Surrogate-model predictions

formula; symmetry; case; functional; remark; result
alpha-quartz SiO2; -; Al_Si-Fe_Si pair; estimated HSE06; -; association energy for Al_Si(-1) + Fe_Si(-1) → Al_Si–Fe_Si(-2) -1.15 eV
orthorhombic Si2N2O; -; Zn_int with charge +1; ML-HSE06; -; migration barrier 0.41 eV
diamond; -; Bi on C's site next to Mg on C's site; ML-HSE06; shallow levels aren't counted; (0/-1) level measured from the valence band maximum 3.23 eV
4H-SiC; -; single As atom replacing C and Be substituting for Si side by side; estimated HSE06; -; charge-neutral pair binding energy 4.31 eV
zinc-blende GaP; -; nearest-neighbor pair of a gallium vacancy and substitutional niobium on the gallium sublattice; estimated HSE06; -; charge-conserving binding energy for Nb_Ga(0) + v_Ga(-3) → Nb_Ga–v_Ga(-3) 0.28 eV
wurtzite AlN; -; 1NN complex of a single Re atom replacing Al with a single Sn atom replacing Al; estimated HSE06; -; binding energy of the 0 complex 0.78 eV
polar orthorhombic HfO2; -; substitutional Al on the Hf sublattice next to a Br_O substitution; ML-estimated HSE06; -; neutral complex dissociation energy 5.79 eV
silicon; -; interstitial Ni directly beside the Li_i defect; ML-predicted HSE06; -; defect-pair binding energy for Li_i(+1) + Ni_i(0) → Li_i–Ni_i(+1) 0.08 eV
TiO2; P42/mnm; Cr interstitial in the +2 charge state, rutile; ML-estimated r2SCAN; -; activation energy for migration 1.51 eV
zinc-blende GaAs; -; Sc_Ga substitutional defect next to one F atom in place of a host As atom; ML-predicted HSE06; shallow levels aren't counted; thermodynamic 0/-2 level above the valence band 1.25 eV
InGaZnO4; P2/m; 1NN complex of interstitial Fe with Mg substituting for Ga, an ordered alloy; estimated HSE06; shallow levels aren't counted; +3/+2 level relative to the VBM 0.29 eV
β-Si3N4; -; O in place of one N atom beside substitutional In on the Si sublattice; surrogate HSE06; -; binding energy (positive if they attract) (between neutral defects) 5.13 eV